| crystal | symmetry | case | theory | remark | result |
|---|---|---|---|---|---|
| HfScAl₃₀B₁₄Mo₁₄Ru₇ | P4mm, #99 | - | ML-r²SCAN | - | shear modulus 135 GPa |
| zinc(II) oxide | Fm3̄m, #225 | hydrogen interstitial (Hᵢ) | an ML model of the study of a defect (r²SCAN, against HSE06's band edges) | further charges may be stable | E_form (mid-gap Fermi level, growth conditions favoring the defect) 0.83 eV |
| Si2S3Cl2 | C2/m | - | ML-HSE06 | - | electronic contribution to the dielectric constant 3.25 |
| rock-salt NaI(100)/orthorhombic SrZnO₂(101) junction | - | - | ML-r²SCAN+rVV10 with HSE06 band edges | - | valence-band offset (NaI minus SrZnO₂) 0.20 eV |
| Mo2GeB2 | I-4m2 | (112) surface | ML-RPBE | - | CO adsorption energy using the revised PBE functional of Hammer, Hansen and Nørskov -1.35 eV |
| Ni2InAlS5 | Cm | - | ML-r²SCAN+rVV10 | - | E_f -0.74 eV per atom |
| Sc₄Ru₂Cu | R3̄m, #166 | - | ML-r²SCAN | - | predicted bandgap 0.00 eV |
| SrSbCuS₄ | P2₁/m, #11 | - | ML-r²SCAN | - | predicted bandgap 0.72 eV |